Compound	Theory	Remark	Work per unit area to separate the interface without relaxation [J/m^2]
a-HfO2 with a crystalline ruthenium carbide metal gate, interfacial oxygen 2 nm⁻²	ML-r²SCAN	a learned potential made the glass	2.56
Co3Sc on amorphous ZrO2	ML-r²SCAN	a learned potential made the glass	3.51